- CH10ScFN2O6P2 (space group Cmcm): ML-r2SCAN+rVV10 shifted to the HSE06 gap refractive index n (λ = 589 nm) 1.57
- CaCoH12N6O12 (space group C2/c): ML-r2SCAN+U+rVV10 shifted to the HSE06 gap refractive index n (λ = 589 nm) 1.66
- LiGaZrO4 (space group R3): ML-r2SCAN shifted to the HSE06 gap refractive index n (λ = 589 nm) 1.87
- BaSr2Te3 (space group Immm): ML-r2SCAN+rVV10 shifted to the HSE06 gap refractive index n (λ = 589 nm) 2.50
- HgRb2S2SiTe2 (space group Fmm2): ML-r2SCAN+rVV10 shifted to the HSE06 gap refractive index n (λ = 589 nm) 2.61
- C11H22IHgSc2 (space group P21): ML-r2SCAN+rVV10 shifted to the HSE06 gap refractive index n (λ = 589 nm) 1.85
- CsCuSiTe3 (space group C2221): ML-r2SCAN+rVV10 shifted to the HSE06 gap refractive index n (λ = 589 nm) 3.08
- FSSm (space group P4/nmm): ML-r2SCAN shifted to the HSE06 gap refractive index n (λ = 589 nm) 2.45